Surrogate-model predictions (not calculations).

| crystal | symmetry | functional | result |
|---|---|---|---|
| Al2Fe10Nb5Zn2 | C2 | ML-r2SCAN | volume-normalised absorption cross-section of a small spherical particle in water over 400–700 nm 10.6 μm²/μm³ |
| Ag2Ge2HoLu | Pbcm | ML-r2SCAN | imaginary part of the interband dielectric function at 3 eV 15.6 |